KLi$_2$AlO$_3$ (Pmmn, no. 59)
functional: ML-r²SCAN shifted to the HSE06 gap
predicted energy difference ΔE (absorption onset minus band gap): 0.469 eV

AlHSeO$_3$ (P2$_1$/c, no. 14)
functional: ML-r²SCAN+rVV10 shifted to the HSE06 gap
predicted energy difference ΔE (absorption onset minus band gap): 0.240 eV

Cs$_2$Y$_2$O$_3$Se (P3m1, no. 156)
functional: ML-r²SCAN+rVV10 shifted to the HSE06 gap
predicted energy difference ΔE (absorption onset minus band gap): 0.586 eV

TaPo2Sb2AuO9 (P-1)
functional: ML-r²SCAN+rVV10 shifted to the HSE06 gap
predicted energy difference ΔE (absorption onset minus band gap): 0.483 eV

C$_7$H$_{12}$LiSeO$_3$S (C2, no. 5)
functional: ML-r²SCAN+rVV10 shifted to the HSE06 gap
predicted energy difference ΔE (absorption onset minus band gap): 0.064 eV

Bi$_5$AgS$_8$ (F$\bar{4}$3m, no. 216)
functional: ML-r²SCAN shifted to the HSE06 gap with spin–orbit coupling
predicted energy difference ΔE (absorption onset minus band gap): 0.146 eV

C$_{12}$H$_{11}$TaO$_4$ (P$\bar{1}$, no. 2)
functional: ML-r²SCAN+rVV10 shifted to the HSE06 gap
predicted energy difference ΔE (absorption onset minus band gap): 0.044 eV

Cs2Re3S6 (C2/c)
functional: ML-r²SCAN shifted to the HSE06 gap
predicted energy difference ΔE (absorption onset minus band gap): 0.166 eV

AgTlPtF$_6$ (P312, no. 149)
functional: ML-r²SCAN shifted to the HSE06 gap
predicted energy difference ΔE (absorption onset minus band gap): 0.079 eV

Sr$_3$P$_2$H$_4$ (P2$_1$/m, no. 11)
functional: ML-r²SCAN shifted to the HSE06 gap
predicted energy difference ΔE (absorption onset minus band gap): 0.413 eV

K$_3$Sb$_2$Au$_3$F$_{18}$ (R3, no. 146)
functional: ML-r²SCAN+rVV10 shifted to the HSE06 gap
predicted energy difference ΔE (absorption onset minus band gap): 0.055 eV

K$_3$PbMoO$_6$ (R$\bar{3}$c, no. 167)
functional: ML-r²SCAN shifted to the HSE06 gap
predicted energy difference ΔE (absorption onset minus band gap): 0.134 eV